Estimated by a model fitted to DFT

β-Ga2O3 (C2/m), 1NN complex of Mo substituting for Ga with Zr substituting for Ga; ML-estimated HSE06 (remark: shallow levels aren't counted); transition level above valence band (+2/+1) 2.76 eV
diamond cubic Si (Fd-3m), B-on-Si substitution in the first coordination shell of interstitial N; ML-predicted HSE06; binding energy in the neutral charge state 1.73 eV
wurtzite GaN, complex of calcium at a gallium site and a K_i interstitial; ML-HSE06; binding energy of the 0 complex 0.64 eV
diamond-cubic Ge (Fd-3m), Bi substituting for Ge next to an interstitial Fe atom; ML-predicted HSE06; complex binding energy with E_F at the valence band's top -0.25 eV